* SrMnO3 (Pnma), (001) surface, from the bulk band edges: ML-r²SCAN+U IP 6.50 eV
* Cu2SnTiO6 (I4mm), (110) surface, from the bulk band edges: ML-DFT (r2SCAN) IP 6.25 eV
* GdBO3(1 0 1) slab (#62), from the bulk band edges: ML-DFT (r2SCAN) IP 6.28 eV
* La2Sn2O5(0 1 0) slab (#62), from the bulk band edges: ML-hybrid DFT (HSE06) IP 4.74 eV
* SrZn2As2(10-12) slab (#164), from the bulk band edges: ML-DFT (r2SCAN) IP 3.87 eV
* Ba2Mn(PO4)(P2O7) (#14), (0 1 1) surface plane, from the bulk band edges: ML-hybrid DFT (HSE06) IP 7.36 eV
* SnGe6Si (I-42m), (001) surface, from the bulk band edges: ML-hybrid DFT (HSE06) IP 4.70 eV
* Pr2B4O9(0 1 0) slab (#2), from the bulk band edges: ML-DFT (r2SCAN) (remark: 4f levels left out) IP 6.84 eV
* BaSrReN3(10-12) slab (#194), from the bulk band edges: ML-DFT (r2SCAN) IP 3.55 eV
* RbAgCrO4(10-10) slab (#159), from the bulk band edges: ML-DFT (r2SCAN) IP 6.19 eV
* Ba2Ca(ScO4)2(1 0 0) slab (#12), from the bulk band edges: ML-hybrid DFT (HSE06) IP 5.18 eV
* Na2HfTe3 (C2/m), (20-1) surface, from the bulk band edges: ML-hybrid DFT (HSE06) IP 4.50 eV